Estimated by a model fitted to DFT

crystal & space group & case & functional & remark & result \\
\hline
fluorite CaF2 & - & Sn substituting for Ca as a nearest neighbour of substitutional P on the Ca site & ML-predicted HSE06 & shallow levels aren't counted & ε(-1/-3) referenced to the valence band edge 7.85 eV \\
Hf0.5Zr0.5O2 in hafnia's polar orthorhombic form, with Hf and Zr in alternate (001) planes & - & Ta at a site normally held by Hf next to As at a site normally held by O & ML-HSE06 & shallow levels aren't counted & CBM-referenced depth of ε(-1/-2) 0.66 eV \\
monoclinic ZrO2 & - & nearest-neighbour pair of W substituting for Zr and substitutional Hf on the Zr site & ML-HSE06 & shallow levels aren't counted & transition level below conduction band (+1/0) 1.7 eV \\
4H-SiC & P63mc & Cl_C-Te_C complex & ML-HSE06 & shallow levels aren't counted & transition level above valence band (+3/+2) 1.81 eV \\
monoclinic HfO2 & - & Si on O's site next to interstitial Cu & surrogate HSE06 & - & binding energy (attraction positive) for Si_O(0) + Cu_i(+1) → Si_O–Cu_i(+1) 1.06 eV \\
α-quartz SiO2 & - & nearest-neighbor pair of interstitial O and C at an O site & ML-predicted HSE06 & shallow levels aren't counted & E_C − ε(-2/-4) 0.57 eV \\
corundum (Al2O3) & - & complex of a vacant Al site and a Na atom at an interstitial site & ML-estimated HSE06 & - & Fermi-level-dependent binding energy at the valence band's top 0.47 eV \\
cuprite Cu2O & - & single Na interstitial immediately neighbouring substitutional Ti on the Cu site & ML-estimated HSE06 & - & complex binding energy, Ti_Cu(0) + Na_i(+1) → Ti_Cu–Na_i(+1) 0.14 eV \\
bulk hexagonal BN & - & F_N-K_i pair & surrogate HSE06 & shallow levels aren't counted & 0/-1 thermodynamic level (from VBM) 3.9 eV \\
wurtzite GaN & P63mc & S on N's site next to interstitial Co & surrogate HSE06 & - & neutral-state association energy -0.55 eV \\
wurtzite AlN & - & As_N-V_Al pair & surrogate HSE06 & - & binding energy (positive if they attract) (Fermi level at mid-gap) 3.32 eV \\
zinc-blende GaAs & - & Fe interstitial in charge state +2 & ML-estimated HSE06 & - & migration energy 0.67 eV \\
rutile SnO2 & - & interstitial Hf with charge +3 & ML-predicted r2SCAN & - & long-range migration barrier 1.3 eV \\
ZrSiO4 & I41/amd & +2 state of Pd_int, zircon-type & ML-estimated HSE06 & - & long-range migration barrier 0.86 eV \\